Output of a DFT surrogate for known or invented materials (not calculations).

We ran ML-r2SCAN+rVV10 with HSE06 band edges on Os(0001) on La-ended La2SiO5(010) (X1 oxyorthosilicate structure) and found that its electron barrier is 2.72 eV.
When the tin(100)/indium tantalate (010) interface is calculated with ML-r2SCAN+rVV10 with HSE06 band edges, the electron barrier is 1.79 eV.
When the palladium(001)/beryllium oxide (11−20) interface is calculated with ML-r2SCAN+rVV10 with HSE06 band edges, the electron barrier is 5.65 eV.
We ran ML-r2SCAN+rVV10 with HSE06 band edges on the silver(111)/lanthanum oxyorthosilicate (−101) interface and found that its electron barrier is 2.97 eV.
We ran ML-r2SCAN+rVV10 with HSE06 band edges on the nickel monoaluminide (110)/rutile-structured titanium dioxide (101) interface and found that its electron barrier is 0.39 eV.
When the scandium trialuminide (111)/indium tantalate (010) interface is calculated with ML-r2SCAN+rVV10 with HSE06 band edges, the electron barrier is 1.17 eV.
We ran ML-r2SCAN+rVV10 with HSE06 band edges on the cadmium(0001)/lithium fluoride (001) interface and found that its electron barrier is 5.93 eV.
We ran ML-r2SCAN+rVV10 with HSE06 band edges on the CuPd(110)/sodium fluoride (001) interface and found that its electron barrier is 4.36 eV.
We ran ML-r2SCAN+rVV10 with HSE06 band edges on the silver(111)/potassium magnesium fluoride (110) interface and found that its electron barrier is 3.50 eV.
When the thallium(0001)/ZrO2-terminated barium zirconate (001) interface is calculated with ML-r2SCAN+rVV10 with HSE06 band edges, the electron barrier is 1.48 eV.
We ran ML-r2SCAN+rVV10 with HSE06 band edges on the ruthenium aluminide (110)/lithium oxide (110) interface and found that its electron barrier is 3.41 eV.
We ran ML-r2SCAN+rVV10 with HSE06 band edges on the niobium(110)/YLF(101) interface and found that its electron barrier is 3.39 eV.
We ran ML-r2SCAN+rVV10 with HSE06 band edges on the Pt3Sn(111)/potassium bromide (110) interface and found that its electron barrier is 2.93 eV.
We ran ML-r2SCAN+rVV10 with HSE06 band edges on the iridium(001)/calcium oxide (001) interface and found that its electron barrier is 2.95 eV.
We ran ML-r2SCAN+rVV10 with HSE06 band edges on the zinc(0001)/potassium bromide (110) interface and found that its electron barrier is 2.50 eV.
When the iron(110)/yttrium oxyfluoride (0001) interface is calculated with ML-r2SCAN+rVV10 with HSE06 band edges, the electron barrier is 2.73 eV.